At the ML-r2SCAN level, Ir2NiCo3 (C2/m) shows an absorption of a small sphere in water (400 to 700 nm) of 10.3 μm²/μm³.
According to ML-r2SCAN, CdHg2Te2S (Cmc2_1) has an absorption of a small sphere in water (400 to 700 nm) of 8.86 μm²/μm³.
According to ML-r2SCAN, Ir2Co9Fe5 (I-43m) has an absorption of a small sphere in water (400 to 700 nm) of 12.6 μm²/μm³.
At the ML-r2SCAN level, HfPt7Ge2 (I4/mmm) shows an absorption of a small sphere in water (400 to 700 nm) of 10.0 μm²/μm³.
At the ML-r2SCAN level, Ta4SiBPd2Se8 (R3) shows an absorption of a small sphere in water (400 to 700 nm) of 9.5 μm²/μm³.
According to ML-r2SCAN, Cr8La3Ba (R3m) has an absorption of a small sphere in water (400 to 700 nm) of 14.1 μm²/μm³.
According to ML-r2SCAN, La3ScPd8 (R3m) has an absorption of a small sphere in water (400 to 700 nm) of 14.1 μm²/μm³.
According to ML-r2SCAN, Ga3Pt4Sr2Ge (P-4m2) has an absorption of a small sphere in water (400 to 700 nm) of 27.2 μm²/μm³.
At the ML-r2SCAN+rVV10 level, SnRhS4 (P2/m) shows an absorption of a small sphere in water (400 to 700 nm) of 7.78 μm²/μm³.
According to ML-r2SCAN, SrMg2Ag2In2 (R-3m) has an absorption of a small sphere in water (400 to 700 nm) of 19.7 μm²/μm³.
At the ML-r2SCAN+rVV10 level, Bi2YLa3 (Immm) shows an absorption of a small sphere in water (400 to 700 nm) of 16.0 μm²/μm³.
According to ML-r2SCAN, AuIr6 (R-3m) has an absorption of a small sphere in water (400 to 700 nm) of 7.91 μm²/μm³.